Estimates, from a fitted model

The ML-estimated bulk modulus of Cr₃Rb₃Sb₇ (room temperature) is 20 GPa.
<!-- F ML-estimated bulk modulus: 2.88 GPa -->
The room-temperature ML-estimated bulk modulus B of Ni₄Al₁₀Nb₂ZrCe₂ comes to 123 GPa.
What's the ML-estimated compression modulus of H₂Ge₂Be₄O₉? It's 79 GPa.
"tetragonal PdMo₁₂ (I4/mmm)","ML-estimated polycrystalline bulk modulus","253 gigapascals"
The ML-estimated bulk modulus shown by Nb₁₁Mg is 170 GPa.
Inset: P-3c1 Ta2Cu4O9; ML-estimated bulk modulus = 154 GPa.
yeah SrH₂S₂ has an ML-estimated bulk modulus of 20.2 GPa
> what's the room-temperature ML-estimated bulk modulus B of Mg₇Sr₉O₂₁?
147 GPa
The room-temperature ML-estimated bulk modulus B for Al₃Te₄ is approximately 32.3 gigapascals.